A fitted model's guesses.

With ML-r2SCAN+rVV10, we obtain for (Al<sub>0.44</sub>La<sub>0.31</sub>Ga<sub>0.25</sub>)<sub>2</sub>O<sub>3</sub> glass (remark: a learned potential made the glass) a mass density of 4.74 g cm⁻³.

With ML-r2SCAN+rVV10, we obtain for strontium niobium lithium oxide glass (Sr<sub>0.46</sub>Nb<sub>0.45</sub>Li<sub>0.09</sub>O<sub>1.63</sub>) (remark: a learned potential made the glass) a mass density of 4.49 g cm⁻³.

Calculations on amorphous Co67Ta17C16 with ML-r²SCAN (remark: a learned potential made the glass) yield a mass density of 10.76 g cm⁻³.

Calculations on amorphous Sr85Zr9Ti6 oxide with ML-r2SCAN+rVV10 (remark: a learned potential made the glass) yield a mass density of 4.46 g cm⁻³.

Calculations on W-Mo-B glass (22 at.% Mo and 12 at.% B, balance W) with ML-r²SCAN (remark: a learned potential made the glass) yield a mass density of 15.83 g cm⁻³.

With ML-r2SCAN+rVV10, we obtain for tin silicon gallium oxide glass (Sn<sub>0.56</sub>Si<sub>0.28</sub>Ga<sub>0.16</sub>O<sub>1.92</sub>) (remark: a learned potential made the glass) a mass density of 5.11 g cm⁻³.

With ML-r2SCAN+rVV10, we obtain for zinc tungsten silicon tin oxide glass (Zn<sub>0.66</sub>W<sub>0.19</sub>Si<sub>0.1</sub>Sn<sub>0.05</sub>O<sub>1.53</sub>) (remark: a learned potential made the glass) a mass density of 5.71 g cm⁻³.

Calculations on amorphous Zr18Ge9Te73 with ML-r2SCAN+rVV10 (remark: a learned potential made the glass) yield a mass density of 5.45 g cm⁻³.

With ML-r2SCAN+rVV10, we obtain for glassy Si0.61La0.26Al0.13O0.461N0.896 (remark: a learned potential made the glass) a mass density of 4.14 g cm⁻³.

With ML-r2SCAN+rVV10, we obtain for gallium tin zinc oxide glass (Ga<sub>0.45</sub>Sn<sub>0.39</sub>Zn<sub>0.16</sub>O<sub>1.615</sub>) (remark: a learned potential made the glass) a mass density of 5.96 g cm⁻³.

Calculations on amorphous Si86Al14 oxynitride with 29% N with ML-r2SCAN+rVV10 (remark: a learned potential made the glass) yield a mass density of 2.60 g cm⁻³.

Calculations on Se-As-Sb-In glass (26 at.% As, 14 at.% Sb and 12 at.% In, balance Se) with ML-r2SCAN+rVV10 (remark: a learned potential made the glass) yield a mass density of 5.12 g cm⁻³.